These calculated values have been blurred a little, so none is exact

rock-salt MgO, one N atom in place of a host O atom in the first coordination shell of H at an interstitial site by approximate HSE06 => Fermi-level-dependent binding energy at mid-gap 2.83 eV
monoclinic HfO2, complex of Sn on the Hf site and interstitial Li by approximate HSE06 => defect-pair binding energy for Sn_Hf(0) + Li_i(+1) → Sn_Hf–Li_i(+1) 0.44 eV
silicon, Ge_Si-Si_i complex by approximate HSE06 => neutral-state association energy 0.15 eV
Ge-I, Sb_Ge-V_Ge pair by approximate HSE06 => binding energy (positive if they attract) (between neutral defects) 1.29 eV